Ge$_{0.875}$Si$_{0.125}$/Si$_{0.40625}$Ge$_{0.5}$Sn$_{0.09375}$ heterojunction grown on Si(001) | ML-HSE06 + SOC (remark: this method failed a lab check) | conduction-band offset (Si$_{0.40625}$Ge$_{0.5}$Sn$_{0.09375}$ minus Si$_{0.125}$Ge$_{0.875}$): -0.18 eV
Sb$_{2}$O$_{3}$ (Cmcm, no. 63) | ML-r²SCAN | estimated band gap: 2.93 eV
V$_{7}$Pd$_{5}$ (C2/m, no. 12) | ML-r²SCAN | unscreened plasma frequency: 2.20 eV
La$_{3}$In/indium phosphide (110) interface | ML-r2SCAN with HSE06 band edges (remark: this method failed a lab check) | n-type SBH: 0.17 eV
Mg on amorphous Al2O3 with 7 O/nm² between them | ML-r²SCAN (remark: a learned potential made the glass) | W$_{sep}$ (unrelaxed): 2.92 J m⁻²
Zr-Hf-P-O glass (cation ratio Zr:Hf:P = 41:31:28) | ML-r²SCAN (remark: a learned potential made the glass) | ε$_{s}$: 14.1
SrCaTiO$_{4}$ (I4mm, no. 107), neutral $\mathrm{V_{O}}$ center, O-rich | ML-r²SCAN | defect formation enthalpy ΔH$_{f}$: 5.29 eV
MgCrF6 (R-3), (01-12) surface, from the bulk band edges | ML-r2SCAN+U | ionization potential (IP): 9.27 eV
amorphous Ta78Co19B3 oxynitride with 40% N | ML-r2SCAN+rVV10 (remark: a learned potential made the glass) | Young's modulus of elasticity: 130 GPa
(Ti$_{0.63}$Zr$_{0.37}$)O$_{2}$ glass | ML-r2SCAN with HSE06's shift (remark: a learned potential made the glass; this method failed a lab check) | estimated optical band gap (Tauc): 4.14 eV
GaScAs$_{2}$ (I-42d, no. 122), $\mathrm{As_{Ga}}$ center | ML-HSE06 (remark: further charges may be stable) | trap level E$_{t}$ − E$_{v}$ (+1/0): 0.69 eV
tantalum hemicarbide (01-11)/thorium oxyselenide (001) interface | ML-r2SCAN+rVV10 (remark: this method failed a lab check) | interface separation energy: 1.33 J m⁻²
Ba$_{2}$Ga$_{8}$IrRh (Pmma, no. 51) | ML-r²SCAN | shear modulus: 35.9 GPa
VRh$_{3}$/gallium nitride (0001) interface | ML-r2SCAN with HSE06 band edges (remark: this method failed a lab check) | n-type SBH: 1.55 eV
LiYS$_{2}$ (R-3m, no. 166), at 300 K | ML-r²SCAN | k$_{L}$ (no isotope scattering): 2.91 W m-1 K-1
Al$_{2}$GeO$_{5}$ (Cmcm, no. 63), neutral $\mathrm{V_{Al}}$ center, Al-rich | ML-r²SCAN | defect formation enthalpy ΔH$_{f}$: 12.40 eV